1. Ca₂Si₇Ir₃ (space group P2/m): ML-r²SCAN resistivity times mean free path 22.2 ×10⁻¹⁶ Ω m²
2. uranium trisilicide (USi₃) (space group Pm3̄m): ML-r²SCAN resistivity times mean free path 11.2 ×10⁻¹⁶ Ω m²
3. BaPtAl₆ (space group P4/mmm): ML-r²SCAN resistivity times mean free path 18.4 ×10⁻¹⁶ Ω m²
4. SnPdCSe6 (space group P21/m): ML-r2SCAN+rVV10 resistivity times mean free path 114 ×10⁻¹⁶ Ω m²
5. Cu₂₁OTe₁₆ (space group Pm): ML-r²SCAN resistivity times mean free path 33.4 ×10⁻¹⁶ Ω m²
6. ScTiSi₂ (space group P2₁/c): ML-r²SCAN resistivity times mean free path 28.6 ×10⁻¹⁶ Ω m²
7. Ti₅V₄Co (space group P4/mmm): ML-r²SCAN resistivity times mean free path 14.4 ×10⁻¹⁶ Ω m²
8. Sc₃Ti₂ZrN₆ (space group C2/m): ML-r²SCAN resistivity times mean free path 10.8 ×10⁻¹⁶ Ω m²
9. HfAu₃ (space group I4/mmm): ML-r²SCAN resistivity times mean free path 12.5 ×10⁻¹⁶ Ω m²
10. Sc₆Ag₂Sn (space group Immm): ML-r²SCAN resistivity times mean free path 40.2 ×10⁻¹⁶ Ω m²
11. La₄Ta₁₂Ga (space group Im3̄m): ML-r²SCAN resistivity times mean free path 13.6 ×10⁻¹⁶ Ω m²
12. distrontium germanide (Sr₂Ge) (space group P6̄2m): ML-r²SCAN resistivity times mean free path 705 ×10⁻¹⁶ Ω m²
13. V12Ca3Si (space group Pmmm): ML-r²SCAN resistivity times mean free path 27.5 ×10⁻¹⁶ Ω m²
14. Sc₂V₃Au (space group P6₃/mmc): ML-r²SCAN resistivity times mean free path 26.8 ×10⁻¹⁶ Ω m²
15. Tc5Cu4Fe (space group P4/mmm): ML-r²SCAN resistivity times mean free path 9.6 ×10⁻¹⁶ Ω m²
16. Fe₃SiPt₁₃Rh₆ (space group P6/mmm): ML-r²SCAN resistivity times mean free path 13.4 ×10⁻¹⁶ Ω m²
17. ScPb3 (space group Pm-3m): ML-r²SCAN resistivity times mean free path 9.5 ×10⁻¹⁶ Ω m²
18. LuCrTe₂ (space group R3̄m): ML-r2SCAN+rVV10 resistivity times mean free path 37.0 ×10⁻¹⁶ Ω m²
19. Mg₆AgAu₃ (space group P2₁/m): ML-r²SCAN resistivity times mean free path 13.6 ×10⁻¹⁶ Ω m²
20. La₃GeP (space group Pmmn): ML-r2SCAN+rVV10 resistivity times mean free path 31.6 ×10⁻¹⁶ Ω m²
21. ZnZrAu (space group Cmcm): ML-r²SCAN resistivity times mean free path 15.5 ×10⁻¹⁶ Ω m²
22. CrCu₆Sb₅ (space group Immm): ML-r²SCAN resistivity times mean free path 16.8 ×10⁻¹⁶ Ω m²
23. Cu3Ni8Sn (space group R3m): ML-r²SCAN resistivity times mean free path 10.8 ×10⁻¹⁶ Ω m²
24. Ti₈V₃₂Cu₂₁Au₃ (space group R3̄m): ML-r²SCAN resistivity times mean free path 23.7 ×10⁻¹⁶ Ω m²
25. SrMgZn₂Ge₂ (space group P3̄m1): ML-r²SCAN resistivity times mean free path 57.6 ×10⁻¹⁶ Ω m²
26. LaY₃Mg₂Ag₂ (space group Pmn2₁): ML-r²SCAN resistivity times mean free path 26.5 ×10⁻¹⁶ Ω m²
27. La₆GaSn₂ (space group Amm2): ML-r²SCAN resistivity times mean free path 49.4 ×10⁻¹⁶ Ω m²
28. Sr₄Ca₄ZnGeSb₆ (space group Pmm2): ML-r²SCAN resistivity times mean free path 175 ×10⁻¹⁶ Ω m²
29. Tb₃AuMg₃Si₂ (space group P6̄2m): ML-r²SCAN resistivity times mean free path 69 ×10⁻¹⁶ Ω m²
30. TmB₂C₂ (space group P4/mbm): ML-r²SCAN resistivity times mean free path 14.5 ×10⁻¹⁶ Ω m²
31. Ce₃Zn (space group Pm3̄m): ML-r²SCAN resistivity times mean free path 16.0 ×10⁻¹⁶ Ω m²
32. Hf₂Au₂N (space group P3̄m1): ML-r²SCAN resistivity times mean free path 14.4 ×10⁻¹⁶ Ω m²